Read every value below as a machine-learned estimate of what the stated method would give, not as a calculation or measurement. Some random noise has been added.

System: a cluster of three As substituted next to a vacancy in silicon; functional: surrogate HSE06; vacancy-dopant cluster binding energy (amount by which the neutral cluster lies below all its isolated neutral parts): 4.9 eV.
Note on the vacancy-centred Sn3PV cluster in Ge: total binding energy (neutral cluster relative to all its separate neutral parts, positive if bound) with surrogate HSE06 is 3.10 eV.
We report the surrogate HSE06 defect binding energy (pair and separate parts all uncharged, positive means bound) for the 1NN complex of one Pd atom in place of a host Si atom with the S_Si substitutional defect in SiGe (F-43m) as about 1.5 eV.
The table lists the surrogate HSE06 trap binding energy (last interstitial only, all species neutral, positive if trapped) for germanium containing one S atom in an interstitial position attached to a dopant-vacancy complex of composition Mg4V as about 5.51 eV.
This section concerns SiGe with a single Ga atom replacing Si sitting right next to one La atom in place of a host Ge atom (remark: all defects neutral), whose defect-defect binding energy in surrogate HSE06 is 0.8 eV.
The value we adopt for the surrogate HSE06 overall cluster binding energy (all species neutral, positive when more stable than the fully separated parts) of a monovacancy with one Zn and two S substituted in its first shell in silicon is about 7.4 eV.
The surrogate HSE06 overall cluster binding energy (all species neutral, positive when more stable than the fully separated parts) for the vacancy-centred As3PV cluster in germanium is about 5.8 eV.
